These calculated values have been blurred a little, so none is exact

approximate HSE06 gives an O-site vacancy neighboring interstitial H in theta-aluminium oxide an association energy (positive if bound) for Fermi energy at the valence band edge of -0.44 eV. approximate HSE06 gives a substitutional Al dopant neighboring interstitial C in diamond cubic elemental silicon (remark: Al_Si–C_i(+1) can rearrange into a lower defect; Al_Si–C_i can rearrange into a lower defect) an association energy (positive if bound) for Fermi energy at the valence band edge of 1.43 eV. approximate HSE06 gives Ge on Ga's site next to interstitial O in beta-Ga2O3 (C2/m) an association energy (positive if bound) for (Ge$_{Ga}$–O$_{i}$)[2+] from Ge$_{Ga}$[1+] + O$_{i}$[1+] of -0.81 eV. approximate HSE06 gives a F dopant on an O site neighboring a Ge-site vacancy in alpha-quartz germanium oxide (remark: F_O–v_Ge can rearrange into a lower defect; v_Ge can rearrange into a lower defect) an association energy (positive if bound) for (F$_{O}$–V$_{Ge}$)[1−] from F$_{O}$[1+] + V$_{Ge}$[2−] of 3.77 eV. approximate HSE06 gives Al on Zr's site next to W on Hf's site in HfZrO4 (Pc) (an ordered alloy) an association energy (positive if bound) for (Al$_{Zr}$–W$_{Hf}$)[2+] from Al$_{Zr}$[0] + W$_{Hf}$[2+] of -0.18 eV. approximate HSE06 predicts that Nb on Zr's site next to Y on Zr's site in monoclinic ZrO2 (P21/c) has an association energy (positive if bound) for (Nb$_{Zr}$–Y$_{Zr}$)[2−] from Nb$_{Zr}$[1−] + Y$_{Zr}$[1−] of -0.58 eV. approximate HSE06 gives a Li dopant on a Zn site neighboring a Zn-site vacancy in indium gallium zinc oxide (P2/m, monoclinic) (compositionally ordered alloy) (remark: the host may rearrange around Li_Zn–v_Zn(0)) an association energy (positive if bound) for Fermi energy at mid-gap of -0.74 eV. approximate HSE06 gives a Mn dopant on a Ga site neighboring interstitial F in wurtzite gallium mononitride (remark: Mn_Ga–F_i can rearrange into a lower defect; F_i can rearrange into a lower defect) an association energy (positive if bound) for (Mn$_{Ga}$–F$_{i}$)[1+] from Mn$_{Ga}$[1+] + F$_{i}$[0] of 1.06 eV. approximate HSE06 gives P on Si's site next to a vacancy of Si in 3C-SiC (F-43m) (remark: P_Si–v_Si(+1) can rearrange into a lower defect; P_Si–v_Si can rearrange into a lower defect; v_Si can rearrange into a lower defect) an association energy (positive if bound) for (P$_{Si}$–V$_{Si}$)[1+] from P$_{Si}$[1+] + V$_{Si}$[0] of 0.2 eV. approximate HSE06 predicts that a Be dopant on an Al site neighboring a Be dopant on an Al site in wurtzite aluminium nitride has an association energy (positive if bound) for Fermi energy at mid-gap of -0.45 eV. approximate HSE06 gives a Si dopant on an In site neighboring interstitial F in c-indium sesquioxide (remark: the host may rearrange around Si_In–F_i(+1); Si_In–F_i can rearrange into a lower defect; F_i can rearrange into a lower defect) an association energy (positive if bound) for (Si$_{In}$–F$_{i}$)[1+] from Si$_{In}$[1+] + F$_{i}$[0] of 0.97 eV. approximate HSE06 predicts that an Al dopant on an Y site neighboring a F dopant on an O site in cubic yttrium(III) oxide has an association energy (positive if bound) for neutral defects of 0.93 eV.